crystal	space group	functional	result
La$_{6}$Ga$_{4}$Cu$_{11}$Pd$_{8}$	Fdd2, No. 43	ML-r2SCAN	spin polarization P at the Fermi energy 2 %
Ca$_{6}$La$_{3}$Cr$_{4}$Ga$_{3}$Sn$_{2}$	C2/m, No. 12	ML-r2SCAN+rVV10	optical reflectivity R at 450 nm 48 %
RuNbAs	F$\bar{4}$3m, No. 216	ML-r2SCAN	saturation magnetisation μ_0M_s 0.02 T
Tl$_{2}$ScPuSe$_{4}$	P2/m, No. 10	ML-r2SCAN+rVV10	calculated density 7.6 g/cm^3